crystal; space group; functional; reflectance below the gap
CaSnF6; R-3; ML-HSE06 hybrid DFT; 0.0256
Dy5La3O12; R3; ML-r2SCAN and HSE06; 0.102
Ag2BaCa3P5Pa; P-3m1; ML-HSE06 hybrid DFT; 0.275
NO5V; Im-3m; ML-HSE06 hybrid DFT; 0.084
Cu3GeO4; P21/c; ML-HSE06 hybrid DFT; 0.138
Br7LaSn; P21/c; ML-r2SCAN meta-GGA; 0.101
ZrH2Te; R3m; ML-HSE06 hybrid DFT; 0.368
Ag2SSiSrTe3; P1; ML-HSE06 hybrid DFT; 0.214